At the ML-GGA-PBEsol level, SrAg10Ga2 (Fmmm) shows a modulus of rigidity (G) of 26.7 GPa. According to ML-r2SCAN+rVV10, amorphous P47Si42Fe11 oxide (remark: a learned potential made the glass) has an elastic modulus (E) of 60 GPa. At the ML-r2SCAN+rVV10 with HSE06 band edges level, LaSe(100) (Fm-3m)/SrCN2(01-12) (R-3m) (remark: this method failed a lab check) shows a Schottky barrier Φn of 0.67 eV. At the ML-HSE06 + spin-orbit coupling level, the InxAl1−xP (x = 0.25)–InxAl1−xAs (x = 0.3125) heterointerface (substrate: ZnS0.125Se0.875(001)) (remark: this method failed a lab check) shows a valence band offset ΔEv (positive if lower in In0.3125Al0.6875As) of -0.69 eV. At the ML-r2SCAN+rVV10 with HSE06 band edges level, a WSi2(110) contact to MoSi2N4 monolayer (remark: this method failed a lab check) shows a Schottky barrier Φn of 0.38 eV. At the ML-r²SCAN level, an isolated Si impurity in Zr (P63/mmc) shows an enthalpy of solution from the pure element of -0.98 eV. According to ML-r²SCAN, V2Co3Ga3 (Immm) has a plasma energy of 2.79 eV. According to ML-r2SCAN and r2SCAN+rVV10, WOCl4 (I4) has a clamped-ion dielectric permittivity ε(∞) of 4.08. According to ML-r2SCAN, quasi-harmonic to first order, GdRhSe (P-1) has a r2SCAN-calculated average linear thermal expansivity at room temperature of 11.9 ppm/°C. At the ML-BEEF-vdW, on RPBE's structures level, the (0 0 1) surface of MnAlV3Bi2O12 (I-4m2) shows an E_ads(S) from BEEF-vdW of 0.44 eV. At the ML model of the study of a defect (r2SCAN+rVV10, against HSE06's band edges) level, an interstitial O atom in Bi3YTe6 (P21/m) (remark: further charges may be stable) shows a ΔEf of the defect at midgap under optimal growth conditions for its formation of 1.35 eV. At the ML-r2SCAN+rVV10 level, BaAl2O4(0001) (P6322) with a Ta2AlC(0001) (P63/mmc) overlayer (remark: this method failed a lab check) shows a W_sep of 2.25 J m-2. At the ML-r2SCAN+rVV10 with HSE06 band edges level, IrSi(101) (Pnma)/HfPdSn(100) (F-43m) (remark: this method failed a lab check) shows a Schottky barrier Φn of 0.21 eV. At the ML-r2SCAN and r2SCAN+rVV10 level, Rb2NaTaS4 (Fm-3m) shows a clamped-ion dielectric permittivity ε(∞) of 3.46. At the ML-r2SCAN+rVV10 level, Co(0001)/HfO2(110) (polar orthorhombic hafnia structure) (remark: this method failed a lab check) shows a W_sep of 1.76 J m-2. According to ML-HSE06, a Ga antisite on the K site in K2Ga(H2P2O7)2·2H2O (P-1) (remark: further charges may be stable) has a trap level Et − Ev (0/-1) of 5.29 eV. According to ML-r²SCAN, glassy Fe86Nb7B7 (remark: a learned potential made the glass; the modulus is about 15% above a fully relaxed glass's) has an elastic modulus (E) of 147 GPa. According to ML-GGA-PBEsol, the (1 0 2) surface of Pd4Be3B (P4/mmm) has a WF of 4.91 eV. According to ML-r²SCAN, the Ti2In5/6H-SiC(0001) contact has an interfacial energy of 1.50 J m-2. According to ML-r²SCAN, Bi4Ti9O18 (P-1) has a bulk modulus B0 of 56 GPa. At the ML-r2SCAN+rVV10 level, amorphous Sn36Ag10Te54 (remark: a learned potential made the glass) shows an elastic modulus (E) of 26.6 GPa. According to ML-r2SCAN+rVV10, Ar(100) (Fm-3m) with a Si(110) (Fd-3m) overlayer (remark: this method failed a lab check) has a W_sep of 0.12 J m-2. At the ML-r2SCAN+U level, Mg5VS6 (P4/mbm) shows an average linear thermal expansion coefficient at room temperature of 13.3 ppm/°C. According to ML-HSE06 on a learned potential's paths, Sr vacancy (Vac_Sr) diffusion in Sr5V4O15 (P-3c1) (ion charge: 2, path: the easiest) has a migration energy barrier of 0.80 eV. At the ML-HSE06 level, TlAgB2Cl8 (Cm) shows a predicted band gap of 5.21 eV. At the ML model of a dielectric-dependent hybrid + spin-orbit coupling level, the β-(AlxGa1−x)2O3 (x = 0.125)–β-Ga2O3 heterointerface (substrate: β-AlIn0.5Ga0.5O3(010)) (remark: this method failed a lab check) shows a valence band offset ΔEv (positive if lower in β-Ga2O3) of 0.03 eV. At the ML-r2SCAN+rVV10 with HSE06 band edges level, an interstitial Ni atom in P (P-1) (at the defect's most favorable μ limit) (remark: further charges may be stable) shows a midgap formation energy of 1.17 eV. According to ML-r²SCAN, Sr2Mg2ThGe3O12 (I41/acd) has a modulus of rigidity (G) of 68 GPa. At the ML-HSE06 + spin-orbit coupling level, the AlxGa1−xSb (x = 0.5625)–In0.125Ga0.875As0.4375Sb0.5625 heterointerface (substrate: InP(001)) (remark: this method failed a lab check) shows a valence band offset ΔEv (positive if lower in In0.125Ga0.875As0.4375Sb0.5625) of 0.12 eV. At the ML-DD-RSH-CAM level, a Cr atom occupying a Hf lattice site in polar orthorhombic HfO2 (Pca21) (remark: further charges may be stable) shows a trap level Et − Ev (+1/0) of 1.16 eV. At the ML-r²SCAN level, InGa5P6 (P3m1) shows an ion-clamped dielectric constant (r²SCAN) of 9.3. According to ML-r2SCAN with HSE06 band edges, the RuSb/c-BN(001) contact (remark: this method failed a lab check) has a Schottky barrier Φn of 3.54 eV.